# Neural-network predictions for real and hypothetical materials (not calculations)

[ML-r2SCAN+rVV10] LaSn3 (111) [Pm-3m]/K2HgO2 (001) [I4/mmm] interface (remark: this method failed a lab check): separation work = 0.54 J m⁻²
[ML-r2SCAN+rVV10] BaTiO3 (100) [P4mm]/Li2O (111) [Fm-3m] interface (remark: this method failed a lab check): separation work = 1.49 J m⁻²
[ML-r2SCAN+rVV10] Fm-3m TiN(100) on P-3m1 Sc2C(0001), fit 2 (remark: this method failed a lab check): separation work = 2.33 J m⁻²
[ML-r2SCAN+rVV10] P4/nmm BiOI(001) on R-3m Bi2Te3(0001) (remark: this method failed a lab check): separation work = 0.24 J m⁻²
[ML-r2SCAN+rVV10] R-3m NiBr2(0001) on P-3m1 CaZn2P2(10-11) (remark: this method failed a lab check): separation work = 0.35 J m⁻²
[ML-r2SCAN+rVV10] Sc4C3 (110) [I-43d]/AuZn (110) [Pm-3m] interface (remark: this method failed a lab check): separation work = 2.75 J m⁻²
[ML-r2SCAN+rVV10] GaSe (0001) [P6_3/mmc]/HfO2 (110) [Fm-3m] interface (remark: this method failed a lab check): separation work = 0.44 J m⁻²
[ML-r2SCAN+rVV10] Cu6Sn5 (110) [C2/c]/GeTe (110) [Fm-3m] interface (remark: this method failed a lab check): separation work = 1.11 J m⁻²
[ML-r2SCAN+rVV10] YPd3 (100) [Pm-3m]/ScN (100) [Fm-3m] interface (remark: this method failed a lab check): separation work = 2.02 J m⁻²
[ML-r2SCAN+rVV10] AgSbF6 (100) [Ia-3]/CaPtF6 (11-20) [R-3] interface (remark: this method failed a lab check): separation work = 0.55 J m⁻²
[ML-r2SCAN+rVV10] TiSi2 (111) [Fddd]/LaAsTe (100) [Pnma] interface (remark: this method failed a lab check): separation work = 0.91 J m⁻²
[ML-r2SCAN+rVV10] BaF2 (111) [Fm-3m]/CdZnTe2 (100) [P-4m2] [zincblende (110)] interface (remark: this method failed a lab check): separation work = 0.36 J m⁻²